Neural-network predictions for real and hypothetical materials (not first-principles results).

When the rhombohedral Y₂SnTe(101̄4) surface [R3̄m] is calculated with an ML model of the study of adsorption in HSE06+D4 (starting from r²SCAN's structures), the adsorption energy of CO by HSE06+D4 is -0.9 eV.
We ran ML-r²SCAN+rVV10 on hexagonal Ti₃Al₂S [P6₃/mmc] and found that its bulk modulus is 123 GPa.
When P63/mmc Ti2AlN(0001) on Pnma SrZrO3(001) is calculated with ML-r²SCAN+rVV10 with HSE06 band edges (remark: this method failed a lab check), the electron barrier is 0.5 eV.
We ran ML-r²SCAN on the trigonal HfNi₄Sn(101̄3) surface [P3m1] and found that its surface energy is 1.8 J/m².
When an AuIn₂/BeTe(110) Schottky junction is calculated with ML-r²SCAN, the interface energy is 0.6 J/m².
When the (001) surface of Zr2Ni2GaP [I-42d] (from the bulk band edges) is calculated with ML-r²SCAN, the ionization energy is 4.5 eV.
We ran ML-GGA-PBEsol on triclinic Y₇PmZn₇IO₃₂ [P1] and found that its bulk modulus is 134 GPa.
We ran ML-r²SCAN on Al and Sc on each other's sites in Sc3Al2 [P42/mnm] (charge: 0) and found that its energy to exchange two nearby atoms is 1.4 eV.